Estimates for ideal, clean interfaces

{"formula": "YGe₃ (010) [Cmcm] on a Pd (110) [Fm-3m] substrate", "xc": "estimated r²SCAN+rVV10", "work of separation W_sep [J/m2]": 4.6}